Estimated by a model fitted to DFT

BN (P63/mmc), Cr on interstitial sites, q = 0, hexagonal | ML-r2SCAN | hopping barrier for long-range diffusion: 0.24 eV
AlAs (F-43m), Ca substituting Al and migrating via a Al vacancy in the -4 charge state, zinc-blende | surrogate HSE06 | migration barrier: 2.13 eV
SiC (P63mc), migration of interstitial W, 4H, charge +1 | ML-HSE06 | migration energy: 2.63 eV
wurtzite GaN, Sc occupying one Ga site directly beside As on the Ga sublattice | ML-estimated HSE06 | complex binding energy, As_Ga(0) + Sc_Ga(0) → As_Ga–Sc_Ga(0): 0.25 eV
zinc-blende InP (F-43m), Ca on In's site next to interstitial vanadium (V, which isn't a vacancy) | ML-predicted HSE06 hybrid DFT | pairing energy (neutral defects, > 0 is attractive): 1.87 eV
alpha-Al2O3 (R-3c), substitutional Ca on the Al sublattice paired with Se replacing an O atom | estimated HSE06 (remark: shallow levels aren't counted) | +2/+1 level below the conduction band minimum: 6.84 eV
germanium, substitutional Si on the Ge site directly beside Cu occupying one Ge site | ML-estimated HSE06 | charge-conserving binding energy for Cu_Ge(-1) + Si_Ge(0) → Cu_Ge–Si_Ge(-1): -0.01 eV
monoclinic ZrO2, Ba on Zr's site next to Mg on Zr's site | estimated HSE06 | binding energy (positive if they attract) (Fermi level at mid-gap): -0.26 eV